Estimates, from a fitted model

Columns: ML-estimated average volume per atom [Å³ per atom]; ML-estimated enthalpy of formation [eV/at.]
ThLa4Se8: 27.0 -2.2
Am7H6AuCl3N2: 17.02 -1.3
thorium gallium carbide (Th3GaC): 25.0 -0.53
Tm2U7: 23.3 -0.02
potassium uranium thallium selenide (K4UTl3Se6): 32.3 -1.1
Ag3Sb4U3: 24.3 -0.46
WMo3U2K2O19: 16.26 -2.4
potassium thorium indium oxide (K2Th3In7O38): 15.10 -1.5
KAgPa2O6 (P21/c): 14.83 -2.9